formula	symmetry	case	theory	remark	result
CoSi6B2As11P (10-1)	C2/m	-	ML-r²SCAN	-	valence band maximum below the vacuum level 5.11 eV
MnPd	P4/mmm	(110) surface	ML-BEEF-vdW, on RPBE's structures	-	E_ads(H) from BEEF-vdW -0.21 eV
Ni7BiP8Pd14Pt2	P21/m	-	ML-r²SCAN	-	bulk resistivity at room temperature 48 μΩ·cm
Pm-3m CoAl(111) on R-3m BaSiF6(11-20)	-	-	ML-r2SCAN+rVV10 with HSE06 band edges	this method failed a lab check	n-SBH 3.40 eV
amorphous Sn69As20Zn11 oxide	-	-	ML-r2SCAN+rVV10	a learned potential made the glass	E_form -1.69 eV per atom
Rb2AgTaSe4	Fddd	-	ML-r2SCAN+rVV10	-	mh* 1.53 m₀
VGaZn2Rh4	P6/mmm	-	ML-r²SCAN	-	shear modulus of elasticity 77 GPa
Fm-3m palladium(110)/P3121 tellurium(10-10) contact, coincidence cell 2	-	-	ML-r2SCAN+rVV10 with HSE06 band edges	this method failed a lab check	n-SBH 0.32 eV